Crystal	Method	Remark	Material density [g/cm^3]
amorphous Ca–Si (13 at.% Ca and 87 at.% Si)	ML-DFT (r2SCAN)	a learned potential made the glass	3.18
amorphous Si41Al39Sc20 oxynitride with 50% N	ML-r²SCAN+rVV10	a learned potential made the glass	3.14
amorphous Ge0.53Zr0.35Si0.07B0.05Ox	ML-r²SCAN+rVV10	a learned potential made the glass	4.27
Zr–P glass (84 at.% Zr and 16 at.% P)	ML-DFT (r2SCAN)	a learned potential made the glass	6.32
amorphous Hf0.73Sr0.19Zr0.08Ox	ML-r²SCAN+rVV10	a learned potential made the glass	8.10
amorphous Y0.48Zn0.44Ba0.08Ox	ML-r²SCAN+rVV10	a learned potential made the glass	5.32
amorphous Bi0.56Te0.26Si0.18Ox	ML-r²SCAN+rVV10	a learned potential made the glass	6.90
amorphous Ge–Si–Se (32 at.% Ge, 35 at.% Si and 33 at.% Se)	ML-r²SCAN+rVV10	a learned potential made the glass	4.02
amorphous Ge–Sb–Te–Se (11 at.% Ge, 14 at.% Sb, 48 at.% Te and 27 at.% Se)	ML-r²SCAN+rVV10	a learned potential made the glass	5.29
amorphous Ir80Te20 oxide	ML-r²SCAN+rVV10	a learned potential made the glass	7.61
Fe–Co–Al–Zr glass (47 at.% Fe, 30 at.% Co, 13 at.% Al and 10 at.% Zr)	ML-DFT (r2SCAN)	a learned potential made the glass	7.24
amorphous Sb37Ag6Se57	ML-r²SCAN+rVV10	a learned potential made the glass	5.41